GaN–amorphous Be<sub>0.3</sub>Sr<sub>0.7</sub>O interface
functional: ML-r2SCAN with hybrid band edges
remark: a learned potential made the glass; this method failed a lab check
electron barrier: 1.37 eV

BaAgAs2 (Cmcm)
functional: ML-r2SCAN+rVV10
bulk modulus: 59 GPa

CaInON (Pca21)
functional: ML-r²SCAN
mean lattice thermal conductivity with one isotope of each element at 300 K by the Boltzmann equation in r2SCAN: 14.4 W/(m K)

NiTa<sub>2</sub>Se<sub>6</sub> (P-3m1)
functional: ML-r2SCAN+rVV10
shear modulus: 24.8 GPa

(010)-oriented Ga<sub>18</sub>NbTa<sub>2</sub>ZrHf<sub>2</sub> surface (P2/c)
functional: ML-r²SCAN
surface energy: 1.27 J/m2

Th (P63/mmc), dilute Rh solute
functional: ML-r²SCAN
heat of solution from its element: -0.68 eV

Cu<sub>6</sub>Ga<sub>3</sub>In<sub>6</sub>Ge<sub>2</sub>S<sub>20</sub> (P-1)
functional: ML-r2SCAN+rVV10
bulk modulus: 59 GPa

Cu(001)/Y<sub>2</sub>SiO<sub>5</sub>(001) (X2 oxyorthosilicate type)
functional: ML-r2SCAN+rVV10
remark: this method failed a lab check
work of separation: 1.00 J/m²